Estimated by a model fitted to DFT

surrogate r2SCAN+rVV10 run on Fm-3m NbN(100) on P63/mmc AuSn(10-11) finished: work of interfacial separation = 1.6 J/m^2
surrogate r2SCAN+rVV10 run on orthorhombic ScGe(001)/orthorhombic Sr2Si(001) (remark: this method failed a lab check: work of separation) finished: work of interfacial separation = 1.2 J/m^2
surrogate r2SCAN+rVV10 run on tetragonal RuIn3(101)/A-type Nd2O3(0001) finished: work of interfacial separation = 0.9 J/m^2
surrogate r2SCAN+rVV10 run on I-42d CaGeN2(001) on C2/m As2Te3(001) finished: work of interfacial separation = 0.7 J/m^2
surrogate r2SCAN+rVV10 run on I41/amd YSi2(001) on Pnma LaScO3(001) (remark: this method failed a lab check: work of separation) finished: work of interfacial separation = 1.3 J/m^2
surrogate r2SCAN+rVV10 run on hexagonal MgB2(10-11)/hexagonal ZrNi3(10-10) finished: work of interfacial separation = 3.8 J/m^2
surrogate r2SCAN+rVV10 run on rhombohedral CaPdF6(01-12)/rhombohedral CaPtF6(01-12) finished: work of interfacial separation = 0.9 J/m^2
surrogate r2SCAN+rVV10 run on hexagonal Zr(10-10)/body-centered tetragonal In(110) finished: work of interfacial separation = 2.5 J/m^2